ML estimates for real and hypothetical materials.

[ML-r²SCAN] Ra2SrSc2O6 in I4/mmm: static dielectric constant = 19.0
[ML-r²SCAN] Sc₁₅Ti₂Si₆Ag₃Mo₆ in C2, No. 5: estimated band gap = 0.00 eV
[ML-r2SCAN+U] Sr2RbMn3O9 in C2/c: formation energy = -2.23 eV/atom
[ML-r²SCAN] Zr₃BN₂ in I4/mcm, No. 140: estimated band gap = 0.00 eV